Output of a DFT surrogate (not first-principles results).

At the ML-r2SCAN+U+rVV10 level, a (0001) slab of USrRbBr₆ [P3̄1c] shows an E_surf of 0.16 J/m².
At the ML-r2SCAN+rVV10 level, P6/mmm ThNi2(10-11) on R-3m RbSmSe2(11-20) (remark: this method failed a lab check) shows a W_sep of 1.15 J/m².
At the ML-DFT (r2SCAN) level, Ag₂CaO₄ [I4̄m2] shows a static εr of 12.2.
According to ML-DFT (r2SCAN), the InGaAs₂(001)–GdB₂ interface has an energy per unit interface area of -0.17 J/m².
According to ML-RPBE, a (010) slab of Co₅SiBi [Cmcm] has an O adsorption energy (RPBE) of 1.84 eV.
According to ML-DFT (r2SCAN), MnMg₂CaS₄ [I4/mmm] (at a temperature of 300 K) has a lattice thermal conductivity without isotope scattering of 3.6 W m⁻¹ K⁻¹.
At the ML-r2SCAN with hybrid band edges level, a-Ba₂La₂O₅ on top of GaN (remark: a learned potential made the glass; this method failed a lab check) shows a conduction band discontinuity (Ba₂La₂O₅ relative to GaN) of 1.20 eV.
According to ML-r2SCAN+U, Mg7NiSi4O16 [P1] has an effective mass of holes of 15.4 m_e.
According to ML-DFT (r2SCAN), Ca₂ZrO [Cmmm] has a G of 31.6 GPa.
At the ML-TASK level, SiPO₃N [P1̄] shows an estimated bandgap energy of 7.13 eV.
At the ML model of a dielectric-dependent hybrid + spin-orbit coupling level, the KNbO₃/PbZrₓSn₁₋ₓO₃ (x = 0.25) heterojunction on KTaO₃(001) (remark: this method failed a lab check) shows a conduction band discontinuity ΔEc (positive if higher in PbZr₀.₂₅Sn₀.₇₅O₃) of 0.93 eV.
At the ML-PBEsol + spin-orbit coupling level, Gd3SiO [Pm-3m] shows a resistivity ρ at 300 K of 65 micro-ohm cm.
According to ML-hybrid DFT (HSE06), P on Se's site in BaIn2Se4 [Fddd] (remark: further charges may be stable) has an acceptor level (0/-) above Ev of 1.13 eV.
According to ML-DFT (r2SCAN), TiOsNb4Ge2 [I41/amd] has an estimated bandgap energy of 0.00 eV.
At the ML-r2SCAN+rVV10 level, P63/mmc Re(10-10) on I4/m Ti5Se4(110) (remark: this method failed a lab check) shows a W_sep of 2.45 J/m².
At the ML-r2SCAN+rVV10 level, a (100) slab of ZnIn₂F₈ [C2/c] (from the bulk band edges) shows an E_vac − E_VBM of 10.16 eV.
According to ML-r2SCAN+rVV10, the interface between CuAu(101) and Pt-terminated PtCoO₂(0001) (remark: this method failed a lab check) has a W_sep of 4.29 J/m².
According to ML-r2SCAN+rVV10, AuBaSbSe₃ [P2₁/m] has an effective mass of holes of 0.92 m_e.
According to ML-DFT (r2SCAN), the (110) surface of Hf3FeGe3 [C2/m] has an E_ads of OH (r2SCAN) of -2.20 eV.
According to ML-r2SCAN+rVV10, MoP(101̄0) (P6̄m2) deposited on Ba₃V₂O₈(0001) (R3̄m) (remark: this method failed a lab check) has a W_sep of 0.38 J/m².
At the ML-r2SCAN+rVV10 level, the sulfur–indium anti-site defect pair in ordered InTe₀.₅S₀.₅ [P3m1] (charge: 0) shows a formation energy of a close antisite pair of 3.34 eV.
At the ML-RPBE level, a (110) slab of Mn₄W₂TaB₄ [I4/mmm] shows a H adsorption energy (RPBE) of -0.77 eV.
According to ML-r2SCAN+rVV10, Zr₂CaSe₅ [P2₁/c] has a G of 28.9 GPa.
According to ML-DFT (r2SCAN), a (0001) slab of Sn₂AuPd [P3̄m1] has a work function Φ of 4.38 eV.
At the ML-DFT (r2SCAN) level, Pd in Ti at 700 K shows a grain boundary segregation free energy of -0.32 eV.
According to ML-r2SCAN+rVV10, Fd-3m LuRh2(111) on Fm-3m Rh(111) (remark: this method failed a lab check) has a W_sep of 4.71 J/m².
At the ML-HSE06 + spin-orbit coupling level, Bi₄GeSe₇ [P3̄m1] shows an average electron effective mass of 0.193 m_e.
At the ML-r2SCAN with HSE06 band edges level, Ba on Ag's site in Ag2BaGeS4 [Pmn21] (remark: further charges may be stable) shows a donor level (+/0) above Ev of 1.96 eV.
According to ML-HSE06 + spin-orbit coupling, GaAs0.875P0.125/Al0.1875Ga0.8125As0.75Sb0.25 on GaAs(001) (remark: this method failed a lab check) has a valence band discontinuity ΔEv (positive if higher in GaAs₀.₈₇₅P₀.₁₂₅) of -0.33 eV.
At the ML-DFT (r2SCAN) level, Rh₂MgGe₂ [P3̄m1] shows a plasma frequency ωp of 5.22 eV.
At the ML-DFT (r2SCAN) level, largely disordered Mg₃Nb in contact with a-ZrO₂ (remark: a learned potential made the glass; this method failed a lab check) shows a Φm,eff of 3.51 eV.
At the ML-DFT (r2SCAN) level, K2MgHfTe4 [P2/m] shows a formation energy per atom of -1.15 eV atom⁻¹.